Estimates from a network trained on simulations for materials that may not exist:

[ML-r2SCAN+rVV10] Sr6In2OS [I4mm]: E_form = -1.32 eV/atom
[ML-r2SCAN+U] Pb5Hf5O14 [P1]: E_form = -2.77 eV/atom